Surrogate-model predictions

Formula, Symmetry, Case, Functional, Result
4H-SiC, -, "vacancy-assisted diffusion of substitutional W on C sites, net charge 0", surrogate DFT (r2SCAN), migration barrier 5.01 eV
monoclinic HfO₂, "P2₁/c, No. 14", complex of Sc on the Hf site and Ag on the Hf site (Sc_Hf–Ag_Hf), ML-predicted hybrid DFT (HSE06), "binding energy of the complex (Fermi level at the host's own trapped hole's level, energy cost of separating the pair) 0.51 eV"
Al2O3, R-3c, "Ge migration by the interstitial mechanism, corundum, charge +2", estimated DFT (r2SCAN), migration barrier 2.52 eV
hexagonal BN, -, complex of Nb on the B site and Ge on the B site (Nb_B–Ge_B), surrogate hybrid DFT (HSE06), "binding energy of the complex (Ge_B• + Nb_B•• → (Ge_B-Nb_B)•••, energy cost of separating the pair) -1.47 eV"
ZnO, -, "vacancy-assisted diffusion of substitutional K on Zn sites, triply negative", estimated DFT (r2SCAN), migration barrier 1.43 eV
GaN, -, complex of a Li interstitial defect and a Cu interstitial defect (Liᵢ–Cuᵢ), surrogate hybrid DFT (HSE06), "binding energy of the complex (neutral pair from neutral constituents, energy cost of separating the pair) 1.09 eV"
monoclinic ZrO₂, -, "Co hopping between interstitial positions, singly positive", ML-hybrid DFT (HSE06), migration barrier 2.78 eV
AlN, -, complex of Zn on the Al site and Fe on the Al site (Zn_Al–Fe_Al), surrogate hybrid DFT (HSE06), "binding energy of the complex (Fe_Al× + Zn_Al′ → (Fe_Al-Zn_Al)′, energy cost of separating the pair) 0.09 eV"